CsCu3S2 (C2/m) | ML-r2SCAN | splitting between the lowest and second-lowest conduction bands: 0.66 eV
EuTi3InFe4As12 (Im-3) | ML-r2SCAN | ε′(633 nm): 13.0
TiBe4Hg3Se9 (P-1) | ML-r2SCAN+rVV10 | electron effective mass m_n* (density of states): 2.57 m₀
LaSmSi (I4/mmm) | ML-r2SCAN | mean acoustic wave velocity: 2.55 km s⁻¹
olivine-type LiInGeO4 | ML-r2SCAN | vibrational contribution to the free energy at 100 K: 67.2 meV atom⁻¹
Ca5As2S2 (C2/m) | ML-r2SCAN | band gap E_g neglecting spin-orbit coupling (r2SCAN): 1.35 eV
Y2TeS2 (Immm) | ML-r2SCAN+rVV10 | elastic constant C66: 25.0 GPa
C16H13BF2O3 (P-1) | ML-r2SCAN + SOC | magnitude of the valence-band spin splitting: 0.00 meV
Al2Fe3As3Pd (P-62m) | ML-r2SCAN | ρ_0λ product: 34.9 ×10⁻¹⁶ Ω m²
CaAg2SiS4 (I222) | ML-r2SCAN | polaron binding energy for electrons: 33 meV
MgNiB4 (Cmcm) | ML-r2SCAN | Poisson ratio: 0.238
Sr3CaU2O9 (P21/c) | ML-r2SCAN | energy distance to the next-lowest conduction band with the same spin orientation: 0.01 eV
La13Cu15PIrPd6Pt (P4mm) | ML-r2SCAN | wavelength of the reflectance dip: 486 nm
Sc4Ir2RhCo (R-3m) | ML-r2SCAN | transverse sound velocity: 2.77 km s⁻¹
Ti2MoTe6 (C2/m) | ML-r2SCAN | VLT (10 nm film): 37.0 %
NaY3Rh2O12 (P-1), at 300 K | ML-r2SCAN+rVV10 | constant-volume volumetric heat capacity ρc_v: 2.59 MJ/(m³ K)
AsP2F3 (Cmmm) | ML-r2SCAN | estimated E_g^SOC: 2.17 eV
ScInB4O9 (P3c1) | ML-r2SCAN | V/N: 9.78 Å^3/atom
ScMoN3 (Pm), at 300 kelvin | ML-r2SCAN | phonon thermal diffusivity: 7.1 mm²/s
MnV2Zn2Co6Ni3 (F-43m) | ML-r2SCAN | imaginary part of the interband dielectric function at 1 eV: 47.2
CuPdSi2O7 (C2/c) | ML-r2SCAN | energy separation to the next valence band of the same spin: 0.009 eV
PtMn8Te8 (Cmm2) | ML-r2SCAN | energy advantage of parallel spin alignment over the best alternative arrangement: -211 meV per magnetic atom
Sr3SiO5 (P4/ncc) | ML-r2SCAN shifted to the HSE06 gap | optical absorption coefficient for vertical transitions at a wavelength of 589 nm: 0.0 per μm
Lu2RhB6 (I-42m) | ML-r2SCAN | VLT (10 nm film): 28.4 %